Estimates for ideal, clean interfaces

According to estimated r2SCAN+rVV10, P63/mmc Nd(0001) on I4/mmm HfH2(112) has a work of separation of 2.32 J/m².
At the estimated r2SCAN+rVV10 level, Pnnm RuAs2(010) on Fm-3m ZrO2(111) shows a work of separation of 0.8 J/m².
At the estimated r2SCAN+rVV10 level, F-43m BN(100) on Pnma Sr3SiO(010) shows a work of separation of 2.49 J/m².
At the estimated r2SCAN+rVV10 level, body-centered cubic tantalum (110) on cubic TbHg (111) shows a work of separation of 2.96 J/m².
According to estimated r2SCAN+rVV10, B2 NdZn (110) on cubic Ta3Al2C (100) has a work of separation of 3.07 J/m².
According to estimated r2SCAN+rVV10, hexagonal technetium (0001) on orthorhombic Ba2ZnSb2 (011) (remark: this method failed a lab check: work of separation) has a work of separation of 1.85 J/m².
According to estimated r2SCAN+rVV10, Fm-3m NdS(100) on Pm-3m TiRu(110) has a work of separation of 2.1 J/m².
At the estimated r2SCAN+rVV10 level, hexagonal Y5Ge3 (0001) on hexagonal tungsten disulfide (0001) (remark: this method failed a lab check: work of separation) shows a work of separation of 1.3 J/m².
At the estimated r2SCAN+rVV10 level, cubic ScPd3 (111) on foordite tin niobate (100) (remark: this method failed a lab check: work of separation) shows a work of separation of 1.61 J/m².
According to estimated r2SCAN+rVV10, orthorhombic Nb2B3 (010) on 4H-CdBr2 (0001) [4H polytype] (remark: this method failed a lab check: work of separation) has a work of separation of 0.83 J/m².
At the estimated r2SCAN+rVV10 level, Pm-3m TbMg(110) on Fm-3m ScS(100) shows a work of separation of 1.5 J/m².
According to estimated r2SCAN+rVV10, cubic lanthanum tristannide (100) on tetragonal CoPt (101) has a work of separation of 2.81 J/m².
At the estimated r2SCAN+rVV10 level, cubic trimolybdenum silicide (100) on face-centered cubic lead (100) shows a work of separation of 2.35 J/m².
According to estimated r2SCAN+rVV10, tetragonal copper zinc germanium sulfide (001) on rhombohedral KLaO2 (10-14) has a work of separation of 0.91 J/m².
At the estimated r2SCAN+rVV10 level, hcp erbium (10-10) on orthorhombic Rb2PtS2 (001) (remark: this method failed a lab check: work of separation) shows a work of separation of 0.6 J/m².
At the estimated r2SCAN+rVV10 level, trigonal zirconium disulfide (0001) on rhombohedral cesium dichloroiodide (11-20) shows a work of separation of 0.21 J/m².